## I4/mmm SrO2(001) on P63mc ZnO(11-20)
ML-r²SCAN+rVV10 results
remark: this method failed a lab check
interface separation energy: 0.73 J m⁻²

## Ca₄P₂O(001) with a MgCu₂(110) overlayer
ML-r²SCAN+rVV10 results
remark: this method failed a lab check
interface separation energy: 1.37 J m⁻²

## hexagonal CuAlO₂(112̄0) with a PdF₄(100) overlayer
ML-r²SCAN+rVV10 results
remark: this method failed a lab check
interface separation energy: 2.32 J m⁻²

## Sb₂Te(0001) with a Hf₅Al₃N(101̄0) overlayer
ML-r²SCAN+rVV10 results
remark: this method failed a lab check
interface separation energy: 1.68 J m⁻²

## P6/mmm TaB2(0001) on Cmcm MgTi2O5(110)
ML-r²SCAN+rVV10 results
remark: this method failed a lab check
interface separation energy: 2.15 J m⁻²

## Fm-3m YH2(110) on Fm-3m HoTe(100)
ML-r²SCAN+rVV10 results
remark: this method failed a lab check
interface separation energy: 0.97 J m⁻²

## Cc Cu2GeSe3(010) on Pm-3m LaAlO3(110), fit 2
ML-r²SCAN+rVV10 results
remark: this method failed a lab check
interface separation energy: 1.16 J m⁻²

## Pm-3m SmRh(110) on R-3m RbSmO2(10-14)
ML-r²SCAN+rVV10 results
remark: this method failed a lab check
interface separation energy: 1.06 J m⁻²